These calculated values have been blurred a little, so none is exact

{"formula": "wurtzite AlN", "case": "O at a N site next to substitutional S on the N sublattice", "xc": "approximate HSE06", "binding energy with the Fermi level at mid-gap [eV]": -0.81}
{"formula": "corundum (Al2O3)", "case": "substitutional Cl on the O sublattice next to a N atom occupying an O site", "xc": "approximate HSE06", "remark": "Cl_O–N_O(+4) may not be converged; the host may rearrange around Cl_O–N_O(+4); N_O(+4) may not be converged", "complex binding energy with E_F at the valence band's top [eV]": -0.78}
{"formula": "Si2N2O", "sg": "Cmc21", "case": "Al_Si-O_N pair", "xc": "approximate HSE06", "complex binding energy, Al_Si(0) + O_N(+1) → Al_Si–O_N(+1) [eV]": 0.91}
{"formula": "wurtzite ZnO", "case": "Ag on Zn's site next to Si on Zn's site", "xc": "approximate HSE06", "binding energy (attraction positive) for Ag_Zn(-1) + Si_Zn(+2) → Ag_Zn–Si_Zn(+1) [eV]": 1.05}
{"formula": "wurtzite GaN", "sg": "P63mc", "case": "complex of an Al atom occupying a Ga site and a H atom at an interstitial site", "xc": "approximate HSE06", "binding energy (Fermi level at the conduction band's bottom) [eV]": 0.24}
{"formula": "bulk 2H-MoS2", "case": "Cl occupying one S site and a single H interstitial side by side", "xc": "approximate HSE06", "defect-pair binding energy for Cl_S(0) + H_i(0) → Cl_S–H_i(0) [eV]": 0.4}
{"formula": "anatase TiO2", "case": "vacancy of O next to a vacancy of Ti", "xc": "approximate HSE06", "remark": "the host may rearrange around v_O–v_Ti(0); the host may rearrange around v_Ti(0)", "binding energy, neutral complex from neutral partners [eV]": 4.56}
{"formula": "hexagonal La2O3", "sg": "P-3m1", "case": "complex of hafnium on the lanthanum site and an O_i interstitial", "xc": "approximate HSE06", "binding energy (positive if they attract) (Hf_La(+1) + O_i(+1) → Hf_La–O_i(+2)) [eV]": 0.36}
{"formula": "alpha-quartz SiO2", "case": "Sn in place of one Si atom next to an extra, interstitial O atom", "xc": "approximate HSE06", "stabilization energy of the pair in Sn_Si(0) + O_i(+1) + h⁺ → Sn_Si–O_i(+2) [eV]": 1.1}
{"formula": "monoclinic ZrO2", "sg": "P21/c", "case": "complex of substitutional Si on the Zr site and Sc at a site normally held by Zr at nearest-neighbour separation", "xc": "approximate HSE06", "binding energy in the neutral charge state [eV]": 0.57}
{"formula": "4H-SiC", "sg": "P63mc", "case": "nearest-neighbor pair of a H atom at an interstitial site and an As_Si substitution", "xc": "approximate HSE06", "binding energy of the +2 complex [eV]": -0.65}
{"formula": "β-Ga2O3", "sg": "C2/m", "case": "1NN complex of one Zn atom in place of a host Ga atom with Ge substituting for Ga", "xc": "approximate HSE06", "pair binding energy (Ge_Ga(+1) + Zn_Ga(+1) → Ge_Ga–Zn_Ga(+2)) [eV]": -0.27}
{"formula": "monoclinic HfO2", "case": "S in place of one O atom beside substitutional Lu on the Hf sublattice", "xc": "approximate HSE06", "remark": "the host may rearrange around Lu_Hf–S_O(+5); Lu_Hf–S_O(+5) may not be converged; the host may rearrange around S_O(+6); S_O(+6) may not be converged; a level of Lu_Hf–S_O may be missing", "binding energy of the complex formed via Lu_Hf(-1) + S_O(+6) → Lu_Hf–S_O(+5) [eV]": 1.75}
{"formula": "zinc-blende SiGe", "case": "Sn in place of one Ge atom beside P substituting for Si, an ordered alloy", "xc": "approximate HSE06", "remark": "P_Si–Sn_Ge(+1) can rearrange into a lower defect; P_Si(+1) can rearrange into a lower defect; Sn_Ge(0) can rearrange into a lower defect", "binding energy for all-neutral constituents [eV]": 0.67}
{"formula": "germanium", "case": "N substituting for Ge paired with substitutional P on the Ge sublattice", "xc": "approximate HSE06", "binding energy with the Fermi level at mid-gap [eV]": 1.28}
{"formula": "wurtzite BeO", "case": "B on Be's site next to a vacancy of O", "xc": "approximate HSE06", "remark": "B_Be–v_O can rearrange into a lower defect", "stabilization energy of the pair in B_Be(+1) + v_O(+2) → B_Be–v_O(+3) [eV]": -1.3}
{"formula": "diamond cubic Si", "sg": "Fd-3m", "case": "Bi on the Si site paired with a Cl interstitial", "xc": "approximate HSE06", "binding energy for E_F pinned at the conduction band's bottom [eV]": 0.62}
{"formula": "cubic diamond (C)", "case": "As-on-C substitution and a single C vacancy on neighbouring sites", "xc": "approximate HSE06", "complex binding energy with E_F at mid-gap [eV]": 8.25}
{"formula": "rutile GeO2", "sg": "P42/mnm", "case": "Sb on Ge's site next to interstitial H", "xc": "approximate HSE06", "binding energy, neutral complex from neutral partners [eV]": -0.02}
{"formula": "zinc-blende CdTe", "sg": "F-43m", "case": "As_Te substitution beside As on the Te site", "xc": "approximate HSE06", "remark": "the host may rearrange around As_Te(+1)", "defect-pair binding energy for As_Te(+1) + As_Te(+1) → As_Te–As_Te(+2) [eV]": 0.84}
{"formula": "rhombohedral perovskite LaAlO3", "case": "magnesium atom occupying an aluminum site next to interstitial hydrogen", "xc": "approximate HSE06", "binding energy of the complex formed via Mg_Al(+1) + H_i(+1) → Mg_Al–H_i(+2) [eV]": -0.18}